{"compound": "CoNb3V9W3", "space_group": "P21/c", "method": "ML-DFT-r2SCAN", "mean linear thermal expansion at 300 K [ppm/K]": 6.4}
{"compound": "Ca2S8Zr3", "space_group": "C2/m", "method": "ML-r2SCAN and r2SCAN+rVV10", "static permittivity": 20.7}
{"compound": "Ga2GeInS6", "space_group": "C2/c", "method": "ML-DFT-HSE06", "predicted band gap [eV]": 0.07}
{"compound": "Hf2GeO2", "space_group": "P63/m", "method": "ML-DFT-r2SCAN", "energy of formation [eV/atom]": -2.44}
{"compound": "amorphous tantalum tellurium hafnium oxide (Te/(Ta+Te+Hf) = 0.23, Hf/(Ta+Te+Hf) = 0.13)", "method": "ML-r2SCAN+rVV10", "remark": "a learned potential made the glass", "density [g/cm³]": 7.23}
{"compound": "Ag(001) on TaSi2(0001) (C40 structure)", "method": "ML-r2SCAN+rVV10", "remark": "this method failed a lab check", "work of separation [J/m²]": 2.32}
{"compound": "MnRu3(100) surface", "space_group": "Pmmn", "method": "an ML model of the study of adsorption in HSE06 (starting from r2SCAN's structures)", "adsorption energy of O by HSE06 [eV]": -0.63}
{"compound": "amorphous P-Mn-Ni (38 at.% Mn and 15 at.% Ni, balance P)", "method": "ML-DFT-r2SCAN", "remark": "a learned potential made the glass", "formation energy [eV/atom]": -0.27}
{"compound": "Ca2Pd3Pt5Sn3Th", "space_group": "Pnma", "method": "ML-DFT-r2SCAN", "plasma frequency [eV]": 3.00}
{"compound": "YZn/Si (111) interface", "method": "ML-DFT-r2SCAN", "interface energy [J/m²]": -0.22}
{"compound": "amorphous SiYON (27.5 at.% Si, 8.2 at.% Y, 58.5 at.% O and 5.8 at.% N)", "method": "ML-DFT-r2SCAN", "remark": "a learned potential made the glass", "formation energy [eV/atom]": -2.91}
{"compound": "CaLaMgNbO56W16", "space_group": "Pc", "method": "ML-DFT-r2SCAN", "electronic permittivity by r2SCAN": 5.32}
{"compound": "cubic CdSe (100) grown on α-W (110)", "method": "ML-r2SCAN+rVV10", "remark": "this method failed a lab check", "work of separation [J/m²]": 2.58}
{"compound": "W", "system": "dilute solid solution of palladium", "method": "ML-DFT-r2SCAN", "heat of solution from its element [eV]": 1.48}
{"compound": "CsLiCeTe3", "space_group": "P21/m", "method": "ML-r2SCAN+rVV10", "energy of formation [eV/atom]": -1.37}
{"compound": "CoNbNi", "space_group": "Imma", "method": "ML-DFT-r2SCAN", "shear modulus [GPa]": 93}
{"compound": "Au3Ge3HfPd15V3", "space_group": "C2", "method": "ML-DFT-r2SCAN", "energy of formation [eV/atom]": -0.39}
{"compound": "Br2O6S", "space_group": "C2/c", "system": "P(O) center", "method": "ML-r2SCAN+rVV10 with HSE06 band edges", "remark": "further charges may be stable", "transition level above valence band (0/-1) [eV]": 2.28}
{"compound": "Cs3Ca2PaSe6", "space_group": "C2/m", "method": "ML-DFT-HSE06", "predicted band gap [eV]": 2.91}
{"compound": "cubic GaSb (110) grown on orthorhombic CuSe2 (010)", "method": "ML-r2SCAN+rVV10", "remark": "this method failed a lab check", "work of separation [J/m²]": 0.69}
{"compound": "film of HfO2 (010) [Pbca] on orthorhombic Bi2GeO5 (100)", "method": "ML-r2SCAN+rVV10 with HSE06 band edges", "valence offset (film less substrate) [eV]": -0.61}
{"compound": "Mg2S4SeZn3", "space_group": "I-4m2", "system": "Li(Zn) center", "method": "ML-r2SCAN with HSE06 band edges", "remark": "further charges may be stable", "transition level above valence band (0/-1) [eV]": 0.73}
{"compound": "Ag3Au4In", "space_group": "I4/mmm", "method": "ML-DFT-r2SCAN", "predicted band gap [eV]": 0.00}
{"compound": "Np3O12Rb4Sr", "space_group": "Im-3m", "system": "V(O) (q = 0) center, under oxygen-rich conditions", "method": "ML-DFT-r2SCAN", "defect formation energy [eV]": 3.62}